Q: What does ML-r2SCAN+rVV10 give for Pm-3m ThRh3(100) on Fm-3m TiN(100) (remark: this method failed a lab check)?
A: The work of separation is 3.2 J/m².

Task: estimate the ML-RPBE result for the (110) surface of ScFe (Pm-3m).
Answer: adsorption energy of H by RPBE -0.7 eV

Task: estimate the ML-HSE06 result for NaGaSe2 (C2/c, #15).
Answer: predicted band gap 2.8 eV

Q: What does ML-r2SCAN give for amorphous Co71Y5P24 (at.%) (remark: a learned potential made the glass)?
A: The density is 7.6 g/cm³.

Q: What does an ML model of an optimally tuned hybrid with spin-orbit coupling give for Ca3Sb11IO19 (Pca21, #29)?
A: The predicted band gap is 3.5 eV.

Task: estimate the ML-r2SCAN+rVV10 result for TbHg (100)/Na (111) (remark: this method failed a lab check).
Answer: work of separation 1.1 J/m²

Task: estimate the ML model of a dielectric-dependent hybrid + spin-orbit coupling result for PbZr0.75Ti0.25O3/KTaO3 on BaZr0.5Ti0.5O3(001) (remark: this method failed a lab check).
Answer: hole barrier from the first layer into the second 0.7 eV

Task: estimate the ML-r2SCAN+rVV10 result for CdZn3S4 (Pmn21, #31).
Answer: bulk modulus 76 GPa

Q: What does ML-HSE06 give for C13H9Cu2IO4 (P21/m, #11)?
A: The predicted band gap is 2.3 eV.

Task: estimate the ML-r2SCAN+rVV10 result for Bi2Se2S (Pnma).
Answer: mean lattice thermal conductivity with one isotope of each element at 300 K by the Boltzmann equation in r2SCAN 1.0 W/(m K)

Task: estimate the ML-r2SCAN with HSE06 band edges result for ZrGa2 on InAs(110) (remark: this method failed a lab check).
Answer: electron barrier -0.5 eV

Q: What does ML-r2SCAN+rVV10 with HSE06 band edges give for Se_Pt in MgPt8Se2S7 (R3m, #160) (in the growth that favours it most) (remark: further charges may be stable)?
A: The formation energy with Fermi level in mid gap is 1.6 eV.

Q: What does ML-r2SCAN give for LiInS2 (102) (I-42d, #122)?
A: The ionization energy is 6.2 eV.

Q: What does ML-r2SCAN give for BaMo2O4(PO4)2 (P21/c, #14)?
A: The shear modulus is 34 GPa.

Task: estimate the ML-r2SCAN result for Zr2Ta3Si4 (Pnma, #62).
Answer: energy of formation -0.8 eV/atom

Q: What does ML-r2SCAN+rVV10 give for BL GeSb2S4 (remark: this method failed a lab check)?
A: The work of separation is 0.30 J/m².

Task: estimate the ML-HSE06 result for Ac6BO6N3 (010) (Cmcm, #63) (from the bulk band edges).
Answer: ionization energy 3.9 eV

Task: estimate the ML-r2SCAN+U result for Rb2Nb2O5 (P4/mmm, #123).
Answer: shear modulus 95 GPa

Q: What does ML-r2SCAN give for TaV4P2 (110) (P42/mnm, #136)?
A: The surface energy is 2.4 J/m2.

Q: What does ML-HSE06 give for Ga on Ti's site in RaTiF6 (R-3m) (remark: further charges may be stable)?
A: The transition level above valence band (0/-1) is 1.5 eV.

Q: What does ML-r2SCAN+rVV10 with HSE06 band edges give for Ba3In2O6 (001) deposited on CaSO4 (100)?
A: The valence offset (film less substrate) is 2.4 eV.

Task: estimate the ML-r2SCAN+rVV10 result for Cs2KMg3P3 (P4/nmm, #129).
Answer: energy of formation -0.8 eV/atom

Task: estimate the ML-r2SCAN+rVV10 result for KCuCl2 (R-3m, #166).
Answer: predicted band gap 3.4 eV

Task: estimate the ML-r2SCAN+U result for CaNi4O5 (105) (Immm, #71) (from the bulk band edges).
Answer: ionization energy 4.5 eV

Q: What does ML-r2SCAN give for amorphous Si71Ta29 oxide (remark: a learned potential made the glass)?
A: The static dielectric constant is 6.3.

Task: estimate the ML-r2SCAN result for amorphous Si0.94Sc0.06O1.384N0.39 (remark: a learned potential made the glass).
Answer: formation energy -2.5 eV/atom

Q: What does ML-r2SCAN give for Zr2Nb2Al3 (P6/mmm)?
A: The predicted band gap is 0.0 eV.

Q: What does ML-r2SCAN+rVV10 give for Cr2O3 (0001)/Li2O (111) (remark: this method failed a lab check)?
A: The work of separation is 1.9 J/m².

Q: What does ML-r2SCAN+rVV10 give for Na3In2Sb3 (Cmcm, #63)?
A: The energy of formation is -0.4 eV/atom.

Task: estimate the ML-r2SCAN with HSE06 band edges result for Zr5Pb3 on Si(111) (remark: this method failed a lab check).
Answer: electron barrier 0.3 eV

Q: What does ML-r2SCAN give for Ti2NiSi5 (Pnma, #62)?
A: The energy of formation is -0.5 eV/atom.

Q: What does an ML model of a dielectric-dependent hybrid + spin-orbit coupling give for the BiScO3/KNb0.5Ta0.5O3 heterojunction, (001) orientation, at the in-plane lattice constant of CaZrO3 (remark: this method failed a lab check)?
A: The hole barrier from the first layer into the second is 0.7 eV.